{"formula": "CsCuScF₆", "sg": "Imma", "xc": "ML-r2SCAN", "m_e* [m₀]": 14}
{"formula": "Li₆PaO₆", "sg": "R3̄m", "case": "(Li_Pa + Pa_Li) defect complex, charge: 0", "xc": "ML-r2SCAN", "formation energy of a pair of neighbouring anti-site defects [eV]": 2.8}
{"formula": "Sr₂OSe", "sg": "P2₁/c", "case": "(110)-oriented surface, from the bulk band edges", "xc": "ML-r2SCAN", "ionization energy [eV]": 4.4}
{"formula": "thallium tellurite", "sg": "P1̄", "case": "Tl vacancy defect (Vac_{Tl})", "xc": "ML-r2SCAN+rVV10 with HSE06 band edges", "remark": "further charges may be stable", "(-1/0) CTL above the VBM [eV]": 0.6}